# Machine-learning estimates for materials that may not exist

Within ML-r2SCAN+U and HSE06, MgAl<sub>2</sub>PtO<sub>6</sub> in R3 is found to have an electronic permittivity of 4.15.
Within ML-r2SCAN+rVV10, Mg<sub>2</sub>Cd<sub>2</sub>ZnTe<sub>5</sub> in I-4m2 (remark: without LO-TO splitting) is found to have a top optical phonon of 284 cm⁻¹.
K<sub>2</sub>HgO<sub>2</sub> in I4/mmm was studied in ML-DFT-r2SCAN, where its hole mass equals 4.1 m_e.
The (201) surface of BaMnZnP2 in P21/m was studied in ML-DFT-r2SCAN, where its surface energy equals 0.62 J/m².
Within ML-DFT-r2SCAN, KPtTl in F-43m is found to have a plasma frequency of 4.07 eV.
a film of cerium (001) on vanadium monoboride (111) was studied in ML-r2SCAN+rVV10 (remark: this method failed a lab check), where its work of separation equals 3.43 J/m².
Within ML-PBE0, Sr<sub>3</sub>In<sub>8</sub>Cr(PO<sub>4</sub>)<sub>8</sub> in P-1 is found to have an estimated band gap of 3.01 eV.
Within ML-DFT-r2SCAN, HfNbPd2Cu2Au2 in P-4m2 is found to have an energy of formation of -0.29 eV per atom.
Te at the Sb position in Ca<sub>2</sub>AuSb in Fm-3m was studied in ML-DD-RSH-CAM (remark: further charges may be stable), where its transition level above valence band (+1/0) equals 0.27 eV.
6H-SiC (0001) with a potassium overlayer was studied in ML-r2SCAN with HSE06 band edges (remark: this method failed a lab check), where its electron barrier equals 0.68 eV.
Within ML-DFT-r2SCAN, Pd3Al in Fm-3m (remark: without LO-TO splitting) is found to have a top optical phonon of 276 cm⁻¹.
Within ML-DFT-r2SCAN, Rb3Hg2Cl2F5 in I4/mmm is found to have a bulk modulus of 35.7 GPa.
the body-centered cubic niobium (100)/rhombohedral cesium oxide (0001) interface was studied in ML-r2SCAN+rVV10 with HSE06 band edges (remark: this method failed a lab check), where its electron barrier equals 1.66 eV.
Within ML-DFT-r2SCAN, Sc dissolved in Co (hcp) at 650 K is found to have a free energy of segregation to grain boundaries of -0.70 eV.
Within ML-DFT-r2SCAN, the (10-3) surface of BaCrO4 in P21/c (from the bulk band edges) is found to have an ionization potential of 7.48 eV.
CaGa<sub>4</sub>Ni<sub>8</sub>O<sub>18</sub> in P-1 was studied in ML-r2SCAN+U and HSE06, where its static permittivity equals 13.2.
amorphous zinc magnesium hafnium indium oxide (Mg/(Zn+Mg+Hf+In) = 0.31, Hf/(Zn+Mg+Hf+In) = 0.12, In/(Zn+Mg+Hf+In) = 0.08) was studied in ML-r2SCAN+rVV10 (remark: a learned potential made the glass), where its formation energy equals -2.31 eV/atom.
Ba<sub>2</sub>CaSnTe<sub>4</sub> in P2/m was studied in ML-DFT-HSE06, where its electronic permittivity equals 7.34.
Within ML-r2SCAN+rVV10, HgCdTeS in R3m (remark: without LO-TO splitting) is found to have a top optical phonon of 246 cm⁻¹.
Within ML-DFT-r2SCAN, Tl<sub>2</sub>W<sub>2</sub>O<sub>7</sub> in Ima2 is found to have an electronic permittivity by r2SCAN of 5.41.
Within ML-DFT-r2SCAN, B in Ni at 700 K is found to have a free energy of segregation to grain boundaries of -1.60 eV.
Cr and Al on each other's sites in Cr<sub>2</sub>AlSi<sub>3</sub> in P4mm (charge: 0) was studied in ML-DFT-r2SCAN, where its energy to exchange two nearby atoms equals 1.80 eV.
YAg<sub>3</sub>S<sub>3</sub> in R-3 was studied in ML-DFT-r2SCAN, where its static permittivity equals 16.9.
body-centered cubic tantalum (110)/tetragonal tungsten disilicide (001), lattice match 2 was studied in ML-r2SCAN+rVV10 (remark: this method failed a lab check), where its work of separation equals 4.75 J/m².